Machine-learning estimates, not calculations

bcc Ta(111)/tetragonal AlInAs2(100) [zincblende (110)] stack
functional: ML-r2SCAN+rVV10
remark: this method failed a lab check: work of separation
work of interfacial separation: 3.02 J/m^2